Values estimated by a neural network for possibly hypothetical materials (not calculations)

ML-DFT-r2SCAN run on SnTi2 (P-3m1, no. 164) finished: mean linear CTE at 300 K = 10 10⁻⁶/K
ML-r2SCAN, quasi-harmonic to first order run on BeCN2 (I-42d, no. 122) finished: α_V/3 at 300 K (r2SCAN) = 5 10⁻⁶/K
ML-r2SCAN, quasi-harmonic to first order run on Os4Ni2Sc3 (Cmcm, no. 63) finished: α_V/3 at 300 K (r2SCAN) = 7 10⁻⁶/K
ML-DFT-r2SCAN run on W2Pt6Bi4La6O27 (P42/m, no. 84) finished: mean linear CTE at 300 K = 7 10⁻⁶/K
ML-r2SCAN, quasi-harmonic to first order run on La4Ga23 (Pm-3n) finished: α_V/3 at 300 K (r2SCAN) = 17 10⁻⁶/K
ML-r2SCAN, quasi-harmonic to first order run on Zn2Ga3O10 (Pnnm) finished: α_V/3 at 300 K (r2SCAN) = 8 10⁻⁶/K
ML-DFT-r2SCAN run on CdCa2P2 (Cmc21, no. 36) finished: mean linear CTE at 300 K = 14 10⁻⁶/K
ML-DFT-r2SCAN run on Y2TiO5 (Pnma) finished: mean linear CTE at 300 K = 7 10⁻⁶/K
ML-r2SCAN, quasi-harmonic to first order run on Ni20Zn5La2Ca3 (P21/c, no. 14) finished: α_V/3 at 300 K (r2SCAN) = 12 10⁻⁶/K
ML-r2SCAN, quasi-harmonic to first order run on Fe12Y4Ca3Si8 (Pmmm, no. 47) finished: α_V/3 at 300 K (r2SCAN) = 10 10⁻⁶/K
ML-r2SCAN, quasi-harmonic to first order run on V2Ca3O8 (R-3c, no. 167) finished: α_V/3 at 300 K (r2SCAN) = 13 10⁻⁶/K
ML-r2SCAN, quasi-harmonic to first order run on ZnCoHf (Imma, no. 74) finished: α_V/3 at 300 K (r2SCAN) = 11 10⁻⁶/K